# Neural-network predictions for real and hypothetical materials

With ML-DFT (r2SCAN), we obtain for GaPd4Pt2 in P1, no. 1 a resistivity × MFP along the best axis of 11.8 ×10⁻¹⁶ Ω m².
Calculations on Hf2OsCuC in P4/mmm with ML-DFT (r2SCAN) yield a resistivity × MFP along the best axis of 11.4 ×10⁻¹⁶ Ω m².
Calculations on CuGePt2Sr in P-3m1, no. 164 with ML-DFT (r2SCAN) yield a resistivity × MFP along the best axis of 11.4 ×10⁻¹⁶ Ω m².
With ML-DFT (r2SCAN), we obtain for CF2Mn5O in Amm2, no. 38 a resistivity × MFP along the best axis of 41.7 ×10⁻¹⁶ Ω m².